These calculated values have been blurred a little, so none is exact

monoclinic hafnium dioxide [P2₁/c], (V_O + V_O) complex
functional: approximate hybrid DFT (HSE06)
binding energy for V_O¹⁺ + V_O²⁺ -> (V_O–V_O)³⁺ (energy cost of separating the pair): -0.54 eV

monoclinic gallia, (V_Ga + In_Ga) complex
functional: approximate hybrid DFT (HSE06)
remark: In_Ga–v_Ga(-3) may not be converged; In_Ga–v_Ga can rearrange into a lower defect
trap depth Ec − Et (2-/3-): 2.34 eV